Machine-learning estimates, not calculations

formula; functional; separation work [J/m²]
P63/mmc Ru(10-10) on Pm-3m NiAl(110); ML-estimated r2SCAN+rVV10; 4.27